Surrogate-model predictions (not calculations):

When a (010)-oriented Na3Li9Sc3V8InO32 surface in P-1, No. 2 is calculated with ML-r²SCAN, the ionization energy is 6.8 eV.

We ran ML-r2SCAN+U on a (001)-oriented BaSnCrF7 surface in P2_1/c, No. 14 and found that its ionization energy is 6.2 eV.

We ran ML-r2SCAN+rVV10 on the (0001) surface of Ge4SbTe10As3 in P63/mmc and found that its ionization energy is 4.8 eV.

When a (101)-oriented C13H19NO2 surface in Cc, No. 9 is calculated with ML-r²SCAN, the ionization energy is 5.3 eV.

When a (010)-oriented BaB4S7 surface in Pmn2_1, No. 31 is calculated with ML-r²SCAN, the ionization energy is 5.2 eV.

When the (02-1) surface of Ga3SbO7 in P-1 is calculated with ML-r²SCAN, the ionization energy is 7.7 eV.

We ran ML-r2SCAN+rVV10 on a (0001)-oriented RaNaPuNpO6 surface in P-3m1, No. 164 and found that its ionization energy is 2.9 eV.

When a (110)-oriented AgScI2 surface in I-42d, No. 122 is calculated with ML-r2SCAN+rVV10, the ionization energy is 4.5 eV.

We ran ML-r²SCAN on a (001)-oriented Ra4O(O2)3 surface in C2/m, No. 12 and found that its ionization energy is 3.9 eV.

We ran ML-r²SCAN on a (0001)-oriented Sc4Ga2O9 surface in P-3c1, No. 165 and found that its ionization energy is 6.2 eV.

We ran ML-r²SCAN on a (010)-oriented TlBTe3 surface in Cc, No. 9 and found that its ionization energy is 4.7 eV.

When a (110)-oriented Rb2LaYSe4 surface in P2/m, No. 10 is calculated with ML-r²SCAN, the ionization energy is 4.6 eV.

When a (120)-oriented C10H9NO surface in I4/m, No. 87 is calculated with ML-r²SCAN, the ionization energy is 5.5 eV.

When the (0001) surface of Li2ZrCl6 in P-31m is calculated with ML-r2SCAN+rVV10, the ionization energy is 8.4 eV.

When the (010) surface of TaNbHgO6 in Iba2 is calculated with ML-r2SCAN+rVV10, the ionization energy is 7.4 eV.

We ran ML-r2SCAN+rVV10 on a (101)-oriented ordered AgSn0.5Si0.5Te2 surface in Fmm2, No. 42 and found that its ionization energy is 5.0 eV.

When a (1-11)-oriented ZrTeO4 surface in P-1, No. 2 is calculated with ML-r²SCAN, the ionization energy is 6.3 eV.

When a (11-1)-oriented Cs2Na2HfO4 surface in C2/m, No. 12 is calculated with ML-r²SCAN, the ionization energy is 3.2 eV.

When a (11-3)-oriented Tl2MgGeSe4 surface in C2/c, No. 15 is calculated with ML-r2SCAN+rVV10, the ionization energy is 5.3 eV.

When the (10-1) surface of Rb4MgWO6 in C2 is calculated with ML-r2SCAN+rVV10, the ionization energy is 2.8 eV.

We ran ML-r²SCAN on a (110)-oriented K2Se surface in Fm-3m, No. 225 and found that its ionization energy is 3.8 eV.

We ran ML-r²SCAN on the (0001) surface of GaGeTe3 in R-3 and found that its ionization energy is 5.5 eV.

When the (10-14) surface of GaBO3 in R-3c is calculated with ML-r²SCAN, the ionization energy is 7.8 eV.

We ran ML-r²SCAN on a (010)-oriented NaHgTiNbS6 surface in Pc, No. 7 and found that its ionization energy is 6.1 eV.

We ran ML-r2SCAN+rVV10 on a (0001)-oriented MgGeCrO6 surface in P-31c, No. 163 and found that its ionization energy is 8.0 eV.

When the (101) surface of Mg(VO)2(PO4)2 in C2 is calculated with ML-r2SCAN+U, the ionization energy is 6.5 eV.

When a (105)-oriented BaBi2V2O9 surface in I4/mmm, No. 139 is calculated with ML-r²SCAN, the ionization energy is 6.6 eV.

We ran ML-r2SCAN+rVV10 on a (110)-oriented SrNb2O4 surface in Pbcm, No. 57 and found that its ionization energy is 3.1 eV.

We ran ML-r2SCAN+U on a (201)-oriented MgAlF5 surface in Pnma, No. 62 and found that its ionization energy is 9.4 eV.

We ran ML-r2SCAN+rVV10 on the (110) surface of K6Br5F in Ia-3d and found that its ionization energy is 5.8 eV.

When a (110)-oriented In2GeSe surface in I-42d, No. 122 is calculated with ML-r2SCAN+rVV10, the ionization energy is 5.0 eV.

When a (001)-oriented PbLa2S2F4 surface in I4/mmm, No. 139 is calculated with ML-r²SCAN, the ionization energy is 6.1 eV.